ML-DFT (r2SCAN) predicts that the (103) Be2RaP2 surface in I4/mmm has an ionization potential of 3.65 eV.
ML-DFT (r2SCAN) predicts that the (10-10) BeB16N16 surface in P3m1 has an ionization potential of 5.27 eV.
ML-DFT (r2SCAN) predicts that the (131) ordered Mg0.6Cd0.4ZrF6 surface in C2/m has an ionization potential of 9.43 eV.
ML-DFT (r2SCAN) predicts that the (11-20) Al8Sb6Te3 surface in P3m1 has an ionization potential of 5.17 eV.
ML-r²SCAN+U gives the (10-1) MgCo3P4O14 surface in P2_1/c an ionization potential of 6.74 eV.
ML-r²SCAN+rVV10 predicts that the (01-11) Au3Ba4Ra2Sb3 surface in P-3m1 has an ionization potential of 3.02 eV.
ML-DFT (r2SCAN) predicts that the (102) surface of MgMnO2 in I-42d has an ionization potential of 4.10 eV.
ML-DFT (r2SCAN) gives the (11-21) surface of Zn3O2Se in P-62m an ionization potential of 5.85 eV.
ML-DFT (r2SCAN) gives the (0001) surface of Ra2CdTeO6 in R-3 an ionization potential of 4.55 eV.
ML-r²SCAN+rVV10 gives the (013) surface of LaSbS3 in P212121 an ionization potential of 5.38 eV.
ML-DFT (r2SCAN) predicts that the (111) Cu2Tl2GeS4 surface in Fmm2 has an ionization potential of 4.53 eV.
ML-r²SCAN+U gives the (100) surface of Ga2O3 in Pnma an ionization potential of 7.49 eV.